Estimates, from a fitted model

Columns: ML-estimated average volume per atom [Å³]; ML-estimated bulk modulus K [GPa]; ML-estimated hardness [GPa]
B0.8As0.2ClF6 | 14.60 8.9 1.3
LuMg<sub>2</sub>Cd | 22.8 55 1.6
Ba2TaN3 (C2/c) | 19.93 67 5.6
Sm<sub>3</sub>H<sub>6</sub>Ir | 13.00 79 4.8
C<sub>13</sub>Cl<sub>2</sub>Ir<sub>4</sub>O<sub>12</sub> | 17.89 15.7 3.4
CsNaO | 21.7 29.3 1.5
CeClO11Rh5 | 11.66 172 10
RbTa<sub>3</sub>Ti<sub>2</sub>O<sub>12</sub> | 13.76 118 8
ZrAsH<sub>5</sub>CO<sub>7</sub> | 10.94 33.3 2.2
RbInW<sub>3</sub>O<sub>8</sub> | 13.17 133 10
GeH6BNCl2C2 | 13.28 10.7 1.4
Mn2Bi3ClO6 | 16.36 61 2.5
Lu<sub>2</sub>Au | 24.0 85 3.0
Sr<sub>2</sub>Ir<sub>0.75</sub>Rh<sub>0.25</sub>O<sub>4</sub> | 13.80 142 7.4
SrAu<sub>2</sub>F<sub>8</sub> | 16.14 20.9 1.6
Rb2TiF6 | 16.41 24.2 1.4
ZnH<sub>10</sub>N<sub>2</sub>Cl<sub>4</sub>O<sub>2</sub> | 11.70 20.0 0.64
Sm<sub>4</sub>RuCd | 27.4 58 2.2
Ni<sub>0.6</sub>Cu<sub>0.4</sub>Al<sub>2</sub>O<sub>4</sub> | 9.36 203 16
Cs<sub>2</sub>PH<sub>6</sub>O<sub>10</sub> (P2<sub>1</sub>/c) | 13.79 18.6 1.0
Zr4SiIr | 19.53 138 10
Ba<sub>5</sub>Au<sub>2</sub>O<sub>8</sub> | 17.77 87 4.5
In<sub>1.9</sub>Ga<sub>0.1</sub>O<sub>3</sub> | 12.72 180 9
B<sub>5</sub>SbH<sub>7</sub>N<sub>2</sub>Cl<sub>4</sub> | 14.79 12.3 1.5